Se$_{0.68}$Si$_{0.21}$Ge$_{0.11}$ glass was studied in ML-HSE (remark: a learned potential made the glass), where its estimated E$_{g}$ (without band tails) equals 2.63 eV.
Si$_{0.77}$Sc$_{0.14}$Ti$_{0.09}$O$_{1.93}$ glass was studied in ML-HSE (remark: a learned potential made the glass), where its estimated E$_{g}$ including tail states equals 4.96 eV.
Within ML-r²SCAN, Si$_{0.64}$Al$_{0.16}$Mg$_{0.12}$Sc$_{0.08}$O$_{1.76}$ glass (remark: a learned potential made the glass) is found to have an estimated E$_{g}$ including tail states of 4.40 eV.
Within ML-r2SCAN+D3, Te$_{0.39}$Si$_{0.32}$Se$_{0.16}$Ga$_{0.13}$ glass (remark: a learned potential made the glass) is found to have an estimated E$_{g}$ (without band tails) of 1.52 eV.
Within ML-HSE, amorphous Ge95Ti5 oxide (remark: a learned potential made the glass) is found to have an estimated E$_{g}$ including tail states of 4.88 eV.
Ge$_{0.44}$S$_{0.41}$Si$_{0.08}$Sb$_{0.07}$ glass was studied in ML-HSE (remark: a learned potential made the glass), where its estimated E$_{g}$ (without band tails) equals 1.81 eV.
amorphous As69Mg22Al9 oxynitride with 31% N was studied in ML-r²SCAN (remark: a learned potential made the glass), where its estimated E$_{g}$ including tail states equals 2.63 eV.
Within ML-HSE, Te$_{0.82}$Si$_{0.14}$Ge$_{0.04}$ glass (remark: a learned potential made the glass) is found to have an estimated E$_{g}$ (without band tails) of 1.38 eV.